Approximate values from a learned model (not calculations):

Compound	Functional	Remark	Work of separation [J/m²]
TiAl(101) on Ni2Si(101) (Co2Si structure)	ML-r2SCAN+rVV10	this method failed a lab check	3.95
ZnWO4(010)/Be(0001) interface	ML-r2SCAN+rVV10	this method failed a lab check	0.85